Machine-learning estimates, not calculations

| compound | space group | case | theory | result |
|---|---|---|---|---|
| wurtzite GaN | - | nearest-neighbour configuration of C at an interstitial site and one Ge atom in place of a host Ga atom | estimated HSE06 | binding energy of the neutral pair 1.02 eV |
| monoclinic ZrO2 | - | C substituting for Zr paired with a Sr_Zr substitution | estimated HSE06 | association energy for C_Zr(-2) + Sr_Zr(-2) → C_Zr–Sr_Zr(-4) 0.09 eV |
| BN | F-43m | substitutional Si on the B site and the Fe_B substitutional defect side by side | ML-predicted HSE06 | binding energy associated with Fe_B(0) + Si_B(+1) → Fe_B–Si_B(+1) 0.1 eV |
| ferroelectric orthorhombic HfO2 | - | V_Hf-V_Hf complex | ML-HSE06 | binding energy of the -8 complex -1.44 eV |
| β-Ga2O3 | - | first-neighbour pair formed by the Ti_Ga substitutional defect and the K_i defect | ML-estimated HSE06 | binding energy for Ti_Ga(+1) + K_i(+1) → Ti_Ga–K_i(+2) -0.32 eV |
| hexagonal La2O3 | P-3m1 | Y atom occupying a La site paired with a N interstitial | ML-estimated HSE06 | binding energy for E_F pinned at the conduction band's bottom 0.03 eV |